Formula & Space group & Functional & Elastic constant C$_{44}$ [GPa] \\
\hline
Nb2Fe3Y & R-3m & ML-r2SCAN & 47.1 \\
Pr3RhTe4 & I-42d & ML-r²SCAN+rVV10 & 20.7 \\